Values estimated by a neural network for possibly hypothetical materials

We ran ML-r²SCAN with HSE06 band edges on CaAg on c-BN(001) (remark: this method failed a lab check) and found that its ΦBn is 3.10 eV. We ran ML-r²SCAN+rVV10 on the scandium gallium oxide ScGaO₃ in R3̄c and found that its estimated energy gap is 4.64 eV. When a-HfO₂ with an Ir₃La metal gate is calculated with ML-r²SCAN (remark: a learned potential made the glass; this method failed a lab check), the effective work function is 3.74 eV. When a neutral chromium-site vacancy in intermetallic Ti₅CuCr₃ in P6₃/mcm (μ_Cr at the Cr-rich limit) is calculated with ML-r²SCAN, the defect formation energy is 1.49 eV. When Rb4(HSeO4)(HWO4)3 in P1 is calculated with ML-r²SCAN, the electron band mass is 7.1 m₀. We ran ML-r²SCAN+rVV10 on C₂HfO₆ in P3̄ and found that its electron band mass is 1.12 m₀. When (Mo,Sn)Ox-inserted amorphous SiO₂/HfO₂ at a cation dose of 3.6×10¹⁴ cm⁻² (50% Mo, 50% Sn) is calculated with ML-r²SCAN (remark: a learned potential made the glass; this method failed a lab check; the HfO2 is largely crystalline), the Vt shift is -0.174 V. When NbS in contact with CdS(101̄0) is calculated with ML-r²SCAN, the interfacial energy γ is 0.11 J m⁻².